Machine-learning estimates, not calculations

cubic BAs, Ga on the B site paired with a vacancy on the B site
functional: surrogate HSE06
binding energy of the neutral pair: 0.42 eV